Estimates, from a fitted model

# ML-estimated total thermal conductivity [W/mK]
RbK2I3 [Pnma, #62] is 1.23
Si3PtP4 is 10.3
Zn0.8Be0.2Te is 5.8
BaP0.85Sb0.15 is 0.99
Hf0.92V0.08Fe4Al8 is 12.9
Y2Zr2O7 is 2.21
DyNi4Sb2 is 10.5
Cu3NbS3.57Se0.43 is 2.91
MgSiSb2 [I-42d, #122] is 10.0
Y4Ge2S3O7 is 2.71
Mn5PAl2 [I4/mcm, #140] is 6.5
Tl3AsO3 is 0.77
CaTi(InS3)2 [R-3, #148] is 1.15
SrZn2CrSb4 is 2.51
RbAg5Te3 is 0.193
Tl3Fe2Se4 is 0.97